Predictions of a model fitted to DFT for real and hypothetical materials (not first-principles results)

When monolayer GeSe on Sn(101) is calculated with ML-r2SCAN+rVV10 with HSE06 band edges (remark: this method failed a lab check), the n-type Schottky barrier is 0.9 eV.
When Ca3NbAlSi4N10(10-10) surface [P63mc] is calculated with ML-r²SCAN, the surface energy γ is 1.8 J/m2.
We ran ML-r2SCAN+rVV10 on amorphous Si48Sc31Na11P10 oxide (remark: a learned potential made the glass) and found that its material density is 2.7 g/cm^3.
When CaPbCdHfO6 [R3] is calculated with ML-r²SCAN, the average electron effective mass is 0.4 m₀.
When the (122) surface of Sr2ZnWO6 [P-1] is calculated with ML-r²SCAN, the ionization potential is 6.1 eV.
When K$_{4}$ScU$_{3}$S$_{8}$ [R$\bar{3}$m] is calculated with ML-r2SCAN+rVV10, the estimated electronic band gap is 0.0 eV.
We ran ML-r²SCAN on the neutral Vac$_{\mathrm{Cu}}$ defect in SrCuGa$_{2}$S$_{4}$ [I$\bar{4}$2m] (Cu-rich conditions) and found that its E$_{f}$ is -0.3 eV.
When Ge$_{0.92}$Sn$_{0.08}$O$_{2}$ glass is calculated with ML-r²SCAN (remark: a learned potential made the glass), the static dielectric constant ε$_{0}$ is 6.1.